Calculated results with some random noise added

* w-aluminium nitride, Ca–vacancy defect pair (Ca_Al–V_N): approximate HSE06 (0/-1) CTL above the VBM 4.86 eV
* monoclinic hafnium(IV) oxide (No. 14), S–vacancy defect pair (S_O–V_Hf): approximate HSE06 (remark: S_O–v_Hf(0) can rearrange into a lower defect; S_O–v_Hf can rearrange into a lower defect) (0/-2) CTL above the VBM 3.3 eV